* Sr2SnSbP (P2_1/m): ML-r2SCAN+rVV10 electron effective mass along the c axis 0.256 m0